Properties predicted by machine learning for possibly hypothetical materials (not simulated directly).

Crystal; Symmetry; System; Functional; Ionization energy [eV]
TlH2PO4; P-1; (001) surface, from the bulk band edges; ML-r2SCAN meta-GGA; 6.63
Ga3NaO2F6; P-3m1; (01-17) slab, from the bulk band edges; ML-r2SCAN meta-GGA; 9.21